Machine-learning estimates, not calculations

- GaN [P63mc], N-site P with an adjacent N vacancy in the +3 charge state, wurtzite: ML-r2SCAN long-range migration barrier 3.13 eV
- 4H-SiC [P63mc], Bi atom occupying a C site next to interstitial H: ML-HSE06 binding energy (positive if they attract) (Bi_C(+1) + H_i(+1) → Bi_C–H_i(+2)) 0.12 eV
- monoclinic ZrO2 [P21/c], Cl_O substitutional defect with Fe at a site normally held by Zr as its nearest neighbour: estimated HSE06 (remark: shallow levels aren't counted) transition level above valence band (0/-1) 3.01 eV
- rutile SnO2 [P42/mnm], nearest-neighbour pair of Si on the O sublattice and the Cu_i defect: surrogate HSE06 binding energy (positive if they attract) (Fermi level at the conduction band's bottom) 1.29 eV
- HfZrO4 [Pc], Mn on the Hf sublattice paired with the V_Zr defect at nearest-neighbour distance, an ordered alloy: ML-estimated HSE06 binding energy for all-neutral constituents 0.59 eV
- bulk 2H-WSe2, interstitial Zr with charge 0: ML-estimated r2SCAN hopping barrier for long-range diffusion 1.62 eV
- m-HfO2, C at a Hf site next to I substituting for O: ML-estimated HSE06 (remark: shallow levels aren't counted) (-3/-5) level measured from the valence band maximum 5.39 eV
- β-Ga2O3, interstitial Ga beside an O vacancy: estimated HSE06 (remark: shallow levels aren't counted) +1/-1 level, VBM-referenced 4.18 eV
- α-Al2O3 [R-3c], vacancy of O next to interstitial Cu: ML-predicted HSE06 binding energy (positive if they attract) (between neutral defects) 2.91 eV
- rutile GeO2 [P42/mnm], complex of a N_O substitution and a Te_O substitution: ML-estimated HSE06 (remark: shallow levels aren't counted) 0/-1 level relative to the VBM 2.39 eV
- diamond cubic Si [Fd-3m], Li_i interstitial next to a Si atom at an interstitial site: surrogate HSE06 neutral-state association energy 1.2 eV
- quartz (SiO2) [P3221], complex of a Cu interstitial and interstitial N: ML-HSE06 (remark: shallow levels aren't counted) +2/+1 level relative to the VBM 0.93 eV
- C54 TiSi2, N on Si moving with a neighbouring V_Si: ML-estimated r2SCAN activation energy for migration 1.14 eV
- zinc-blende CdTe, W_Cd-H_i complex: ML-estimated HSE06 defect-pair binding energy for W_Cd(0) + H_i(-1) → W_Cd–H_i(-1) 0.52 eV
- β-Si3N4, Ca_Si-Sr_Si pair: surrogate HSE06 (remark: shallow levels aren't counted) E(0/-1) − E_VBM 1.82 eV
- wurtzite AlN, Hf_Al-Na_i complex: ML-estimated HSE06 binding energy evaluated at the conduction band's bottom 1.47 eV
- bixbyite Sc2O3, vacancy-assisted Cl on O sites (with V_O) in the +3 charge state: ML-HSE06 migration barrier 1.88 eV
- ZnO [P63mc], mobile interstitial Ar in the 0 charge state, wurtzite: ML-estimated HSE06 migration enthalpy 0.78 eV
- romarchite (SnO), nearest-neighbour pair of Be substituting for Sn and Ta on the Sn sublattice: ML-predicted HSE06 (remark: shallow levels aren't counted) location of ε(0/-1) above the valence band edge 0.33 eV
- zircon-type HfSiO4, S substituting for O immediately neighbouring a single Ti atom replacing Si: ML-HSE06 (remark: shallow levels aren't counted) (+2/0) level measured from the valence band maximum 1.92 eV
- anatase TiO2 [I41/amd], Br_O-Lu_Ti pair: surrogate HSE06 energy released by the reaction Br_O(+1) + Lu_Ti(-1) → Br_O–Lu_Ti(0) 0.06 eV
- zinc-blende GaAs, complex of an interstitial N atom and Sn at a site normally held by Ga at nearest-neighbour separation: ML-predicted HSE06 (remark: shallow levels aren't counted) ε(+1/0) measured down from the conduction band edge 1.09 eV